The numbers that follow are not calculations or measurements: all are machine-learned estimates of what the specified method would give. Some random noise has been added.

For the binding energy (energy released when two neutral defects form a neutral pair) for the Sn_Si substitutional defect directly beside the Fe interstitial in Si (Fd-3m), the estimated HSE06 value is 0.4 eV.
Using estimated HSE06, we find that the binding energy (cost of moving the two defects far apart, all species neutral) for Cd substituting for Si with Nb on the Si sublattice as its nearest neighbour in silicon is 1.3 eV.
As for a defect pair in SiGe with H on the Si sublattice next to the Al interstitial (remark: all defects neutral), the pairwise binding energy with estimated HSE06 comes out at 4.2 eV.
The complex binding energy (sum of the two neutral formation energies minus that of the neutral pair) obtained with estimated HSE06 for one Pt atom in place of a host Ge atom adjacent to W occupying one Ge site in Ge is 0.8 eV.
Estimated HSE06 puts the neutral-state binding energy for a pair of adjacent defects in SiGe, ordered as zinc blende (the real alloy is random) comprising the La_Si substitutional defect and Pt at an interstitial site at about 2.55 eV.
Evaluating the defect-defect binding energy for La on the Ge sublattice and interstitial vanadium on neighbouring sites in SiGe (remark: all defects neutral) with estimated HSE06 gives 2.2 eV.
Modelling one H atom in an interstitial position as a nearest neighbour of one Pt atom in an interstitial position in Ge with estimated HSE06, one finds that the neutral binding energy (referenced to the two isolated neutral defects, positive if pairing is favoured) is 1.42 eV.
With estimated HSE06, the binding energy (drop in energy from two distant neutral defects to one neutral pair) for interstitial Fe adjacent to Sn on the Ge sublattice in germanium is 0.5 eV.
